Within ML-r²SCAN+rVV10, the Ti-Co compound Ti5Co2 (C2/c) is found to have a G-modulus of 44.6 GPa.
Sr3La2Ge2S4 (R-3m) was studied in ML-r²SCAN+rVV10, where its formation energy per atom equals -2.00 eV per atom.
Within ML-r2SCAN meta-GGA, amorphous aluminum silicon oxynitride (Si/(Al+Si) = 0.29, N/(N+O) = 0.05) (remark: a learned potential made the glass) is found to have an estimated bandgap energy with band tails included of 3.87 eV.
Within an ML model of a dielectric-dependent hybrid + spin-orbit coupling, the β-AlxIn1−xGaO3 (x = 0.5)/β-Al1.5In0.25Ga0.25O3 heterojunction, coherently strained to (001)-oriented β-Al0.75Ga1.25O3 (remark: this method failed a lab check) is found to have an electron barrier from β-Al0.5In0.5GaO3 into β-Al1.5In0.25Ga0.25O3 of 0.99 eV.
Within ML-HSE06 hybrid DFT, interstitial H in CuScO2 (R-3m) (remark: further charges may be stable) is found to have a (0/1-) thermodynamic transition level above the valence band edge of 2.08 eV.
Within ML-r2SCAN meta-GGA, the (11-1) face of CsBaPO4 (Cc) (from the bulk band edges) is found to have an ionisation energy of 4.83 eV.
Pm-3m KHgF3(110) on Fd-3m C(111), fit 2 was studied in ML-r²SCAN+rVV10 (remark: this method failed a lab check), where its work per unit area to separate the interface into two free surfaces equals 2.32 J/m2.
Within ML-r²SCAN with HSE06 band edges, Ti3Sb on an AlGaAs2(001) substrate (remark: this method failed a lab check) is found to have an electron injection barrier of 0.81 eV.
MnCoSn4 (P4/mcc) was studied in ML-r2SCAN meta-GGA, where its estimated VBM–CBM gap equals 0.00 eV.
the strontium copper aluminum telluride SrCuAlTe3 (P21/m) was studied in ML-r²SCAN+rVV10, where its effective mass of electrons equals 0.41 m_0.
Pnma NdRhO3(001) on F-43m BN(110) was studied in ML-r²SCAN+rVV10 with HSE06 band edges (remark: 4f levels left out), where its hole barrier from NdRhO3 into BN equals 0.14 eV.
Within ML-r²SCAN+rVV10, Bi2WO7 (P-1) is found to have an effective mass of electrons of 1.17 m_0.
Within ML-r²SCAN with HSE06's shift, a-Se0.39S0.32Sb0.29 (remark: a learned potential made the glass; this method failed a lab check) is found to have an estimated E_g (Tauc) of 1.39 eV.
The (110) surface of Sr2PrInTe5 (Cmc21) was studied in ML-r²SCAN+rVV10 (remark: 4f levels left out), where its ionisation energy equals 5.06 eV.
Within ML-r²SCAN+U, CaCoSi2Te2O4 (Amm2) is found to have an effective mass of electrons of 3.9 m_0.
Within ML-r²SCAN+rVV10, amorphous Bi49Ni26Ba18Pb7 oxide (remark: a learned potential made the glass) is found to have a modulus of elasticity of 38.1 GPa.